Learned estimates of DFT results for known or invented materials

YGaN2 [I-42d, no. 122]; ML-r²SCAN; isotopically pure average lattice thermal conductivity at 300 K (r2SCAN, BTE): 11.1 W/m·K
GaAu3Al2 [P4/mmm]; ML-r²SCAN; B_0: 117 GPa
Sc5Ge4(103) slab [Immm, no. 71]; ML-r²SCAN; WF: 3.72 eV
KAlTaO3F3 [Pmmm, no. 47]; ML-HSE; estimated band-gap energy: 5.60 eV